Q: What does ML-r2SCAN+rVV10 with HSE06 band edges give for Fm-3m SrCl2(111) on Fd-3m Si(110), fit 3?
A: The valence offset (film less substrate) is -3.5 eV.

Task: estimate the ML-r2SCAN+rVV10 with HSE06 band edges result for the trigonal CaCd₂P₂ (101̄1)/tetragonal BaS₃ (001) interface.
Answer: valence offset (film less substrate) 1.9 eV

Task: estimate the ML-r2SCAN+rVV10 with HSE06 band edges result for the PbFCl-type CaHBr (001)/orthorhombic GeSe (100) interface.
Answer: valence offset (film less substrate) -2.4 eV

Task: estimate the ML-r2SCAN+rVV10 with HSE06 band edges result for the cubic ScPtSb (110)/hexagonal MoS₂ (0001) interface.
Answer: valence offset (film less substrate) 1.2 eV

Q: What does ML-r2SCAN+rVV10 with HSE06 band edges give for the cubic Si (111)/cubic MgS (100) interface?
A: The valence offset (film less substrate) is 2.5 eV.

Task: estimate the ML-r2SCAN+rVV10 with HSE06 band edges result for the orthorhombic Si₂N₂O (010)/cubic AlP (110) interface.
Answer: valence offset (film less substrate) -1.2 eV

Task: estimate the ML-r2SCAN+rVV10 with HSE06 band edges result for the cubic Cs₂SnCl₆ (110)/trigonal Si₃N₄ (101̄0) interface.
Answer: valence offset (film less substrate) -1.9 eV

Task: estimate the ML-r2SCAN+rVV10 with HSE06 band edges result for the hexagonal GaN (101̄0)/SrRu₂Bi₂ (0001) (P3̄m1) interface, fit 2.
Answer: valence offset (film less substrate) -1.6 eV

Q: What does ML-r2SCAN+rVV10 with HSE06 band edges give for the ferroelectric orthorhombic ZrO₂ (100)/orthorhombic BaTiO₃ (100) interface?
A: The valence offset (film less substrate) is -0.4 eV.

Task: estimate the ML-r2SCAN+rVV10 with HSE06 band edges result for the orthorhombic AlInN₂ (100) [wurtzite (11-20)]/cubic Mg₂Sn (111) interface.
Answer: valence offset (film less substrate) -2.0 eV

Q: What does ML-r2SCAN+rVV10 with HSE06 band edges give for the rhombohedral KPrO₂ (0001)/rhombohedral YI₃ (0001) interface (remark: 4f levels left out)?
A: The valence offset (film less substrate) is 2.3 eV.

Q: What does ML-r2SCAN+rVV10 with HSE06 band edges give for the orthorhombic antiperovskite Ba₃GeO (010)/hexagonal WSe₂ (0001) interface?
A: The valence offset (film less substrate) is 1.1 eV.

Task: estimate the ML-r2SCAN+rVV10 with HSE06 band edges result for the trigonal MgCl₂ (0001)/tetragonal SnO₂ (110) interface.
Answer: valence offset (film less substrate) 0.1 eV

Task: estimate the ML-r2SCAN+rVV10 with HSE06 band edges result for F-43m AlP(111)A on C2/c BiVO4(11-1).
Answer: valence offset (film less substrate) 1.7 eV

Task: estimate the ML-r2SCAN+rVV10 with HSE06 band edges result for the cubic La₂O₃ (110)/tetragonal Pb₂ZrTiO₆ (110) [perovskite (100)] interface.
Answer: valence offset (film less substrate) -0.8 eV

Task: estimate the ML-r2SCAN+rVV10 with HSE06 band edges result for the orthorhombic LaInO₃ (001)/orthorhombic BaCu₂Se₂ (001) interface.
Answer: valence offset (film less substrate) -2.2 eV